Rough figures, taken from calculations and perturbed at random

We ran approximate HSE06 on the C_O-Ga_Zr complex in monoclinic ZrO2 (P21/c) (remark: the host may rearrange around C_O–Ga_Zr(+5); C_O–Ga_Zr(+5) may not be converged; C_O(+6) may not be converged; the host may rearrange around Ga_Zr(+2)) and found that its binding energy (Fermi level at the host's own trapped hole's level) is 1.6 eV. When substitutional Lu on the Hf sublattice paired with Nb replacing a Hf atom in monoclinic HfO2 (P21/c) is calculated with approximate HSE06, the binding energy (positive if they attract) (Lu_Hf(0) + Nb_Hf(+1) → Lu_Hf–Nb_Hf(+1)) is -0.1 eV. When the first-neighbour pair formed by C at an interstitial site and P on the Si sublattice in 4H-SiC is calculated with approximate HSE06, the binding energy (positive if they attract) (between neutral defects) is 2.11 eV.